Estimated by a model fitted to DFT

- zinc-blende gallium(III) arsenide, Li_i–Ta_Ga: ML-predicted HSE06 binding energy (positive if they attract) (between neutral defects) 0.19 eV
- monoclinic HfO2 (space group P21/c), Mo on Hf's site next to a vacancy of O: surrogate HSE06 binding energy (positive if they attract) (Mo_Hf(-1) + v_O(-2) → Mo_Hf–v_O(-3)) 1.81 eV
- rutile TiO2 (space group P42/mnm), F on O's site next to P on Ti's site: estimated HSE06 binding energy (positive if they attract) (Fermi level at mid-gap) 0.12 eV
- silicon-I, Mn_i–Fe_i: ML-predicted HSE06 binding energy (positive if they attract) (between neutral defects) 0.57 eV
- 4H-silicon carbide, Sn_C–S_C: surrogate HSE06 binding energy (positive if they attract) (between neutral defects) 0.06 eV
- monoclinic gallium(III) oxide, W_Ga–S_O: estimated HSE06 binding energy (positive if they attract) (S_O(+4) + W_Ga(+3) → S_O–W_Ga(+7)) -2.8 eV
- α-quartz silicon dioxide (space group P3221), Na_i–Sr_Si: surrogate HSE06 binding energy (positive if they attract) (between neutral defects) 6.94 eV
- carbon (space group Fd-3m), F_C–Be_C: surrogate HSE06 binding energy (positive if they attract) (Be_C(-1) + F_C(+2) → Be_C–F_C(+1)) 6.28 eV